Surrogate-model predictions

Within surrogate HSE, a strontium–lithium defect pair (Sr_Ga–Liᵢ) in wurtzite GaN is found to have an association energy ((Sr_Ga–Liᵢ)¹⁺ from Sr_Ga⁰ + Liᵢ¹⁺, positive means attraction) of 0.36 eV.
Within estimated HSE, a lithium–manganese defect pair (Liᵢ–Mnᵢ) in c-Si is found to have an association energy (E_F at the CBM, positive means attraction) of 0.49 eV.
Within ML-estimated HSE, a palladium–selenium defect pair (Pd_Ge–Se_Ge) in diamond-cubic Ge is found to have an association energy ((Pd_Ge–Se_Ge)⁰ from Pd_Ge²⁻ + Se_Ge²⁺, positive means attraction) of 1.64 eV.
Within ML-predicted HSE, Ga on Hf's site next to Se on O's site in HfZrO4 (space group Pc) (an ordered alloy) is found to have an association energy (Fermi level at the host's own trapped hole's level, positive means attraction) of 2.6 eV.
An iodine–phosphorus defect pair (I_O–P_O) in alpha-BeO was studied in ML-HSE, where its association energy (E_F at midgap, positive means attraction) equals 1.13 eV.
An arsenic–sodium defect pair (As_O–Naᵢ) in bixbyite Sc₂O₃ was studied in ML-HSE, where its association energy ((As_O–Naᵢ)²⁻ from As_O¹⁻ + Naᵢ¹⁻, positive means attraction) equals 0.43 eV.
Within estimated HSE, a germanium–indium defect pair (Ge_Sn–In_Sn) in α-SnO (space group No. 129) is found to have an association energy ((Ge_Sn–In_Sn)⁰ from Ge_Sn⁰ + In_Sn¹⁻ + h⁺, positive means attraction) of 0.09 eV.
Within surrogate HSE, a boron–yttrium defect pair (B_Zr–Y_Zr) in monoclinic ZrO₂ is found to have an association energy ((B_Zr–Y_Zr)²⁻ from B_Zr¹⁻ + Y_Zr¹⁻, positive means attraction) of 0.26 eV.
Within surrogate HSE, an aluminum–silicon defect pair (Al_Ca–Si_F) in α-CaF₂ is found to have an association energy (neutral pair from neutral constituents, positive means attraction) of 5.8 eV.
Within estimated HSE, an arsenic–vacancy defect pair (As_Ge–v_Ge) in zinc-blende Si₀.₅Ge₀.₅ (space group No. 216) (long-range-ordered alloy) is found to have an association energy ((As_Ge–v_Ge)¹⁻ from As_Ge¹⁺ + v_Ge²⁻, positive means attraction) of 0.99 eV.
Within ML-predicted HSE, an aluminum–beryllium defect pair (Al_Ga–Beᵢ) in cubic GaP is found to have an association energy ((Al_Ga–Beᵢ)⁰ from Al_Ga⁰ + Beᵢ⁰, positive means attraction) of 0.15 eV.
Within surrogate HSE, Cu on Sn's site next to Si on Sn's site in rutile SnO2 (space group P42/mnm) is found to have an association energy (neutral pair from neutral constituents, positive means attraction) of 0.84 eV.
Lu on In's site next to Nb on In's site in bixbyite In2O3 (space group Ia-3) was studied in estimated HSE, where its association energy ((Lu_In–Nb_In)²⁺ from Lu_In⁰ + Nb_In²⁺, positive means attraction) equals 0.11 eV.
A germanium–scandium defect pair (Ge_Si–Sc_Si) in quartz (SiO₂) (space group No. 154) was studied in estimated HSE, where its association energy ((Ge_Si–Sc_Si)¹⁻ from Ge_Si⁰ + Sc_Si¹⁻, positive means attraction) equals -0.02 eV.
Within surrogate HSE, a tin–cobalt defect pair (Sn_Ga–Coᵢ) in beta-Ga₂O₃ (space group No. 12) is found to have an association energy ((Sn_Ga–Coᵢ)⁰ from Sn_Ga¹⁺ + Coᵢ¹⁺ + 2 e⁻, positive means attraction) of -0.43 eV.
A boron–vacancy defect pair (B_Al–v_As) in B3 AlAs was studied in ML-predicted HSE, where its association energy ((B_Al–v_As)¹⁻ from B_Al⁰ + v_As¹⁻, positive means attraction) equals -0.02 eV.